Rough figures, taken from calculations and perturbed at random

[approximate hybrid DFT (HSE06)] monoclinic HfO2 (P21/c), Ti on Hf's site next to interstitial Li: (0/−1) charge transition level above the VBM = 4.56 eV